Machine-learning estimates, not calculations

Within surrogate r²SCAN+rVV10, a Ccce AuSn<sub>4</sub>(001)/P-3m1 CaMg<sub>2</sub>As<sub>2</sub>(0001) stack (remark: this method failed a lab check: work of separation) is found to have an interfacial work of separation of 0.78 J/m^2.